Machine-learning estimates, not calculations

| formula | functional | remark | result |
|---|---|---|---|
| P63/mmc Dy(0001) grown on R-3m NiBr2(0001) | surrogate r²SCAN+rVV10 | this method failed a lab check: work of separation | ideal work of separation (W_sep) 1.12 J m⁻² |
| Pm-3m LaZn(111) grown on R-3c Al2O3(01-12) | surrogate r²SCAN+rVV10 | this method failed a lab check: work of separation | ideal work of separation (W_sep) 1.32 J m⁻² |
| I4/mmm TiGa3(001) on I-42m Cu2ZnGeS4(001) | surrogate r²SCAN+rVV10 | this method failed a lab check: work of separation | ideal work of separation (W_sep) 1.94 J m⁻² |
| Mo(110) on Li2CO3(001) (zabuyelite structure) | surrogate r²SCAN+rVV10 | this method failed a lab check: a work of adhesion's change between two substrates | separation work 0.51 J m⁻² |
| P4/nmm HfSiS(001) grown on Fm-3m HoTe(100) | surrogate r²SCAN+rVV10 | - | ideal work of separation (W_sep) 0.66 J m⁻² |
| Pm-3m BaSnO3(100) grown on R-3m NaInSe2(10-14) | surrogate r²SCAN+rVV10 | - | ideal work of separation (W_sep) 1.24 J m⁻² |
| Pbam Ru5Si3(110) grown on P-4m2 CdZnTe2(100) [zincblende (110)] | surrogate r²SCAN+rVV10 | this method failed a lab check: work of separation | ideal work of separation (W_sep) 1.81 J m⁻² |
| P-3m1 Ni2In3(0001) grown on I4/mmm Pa(101) | surrogate r²SCAN+rVV10 | - | ideal work of separation (W_sep) 3.06 J m⁻² |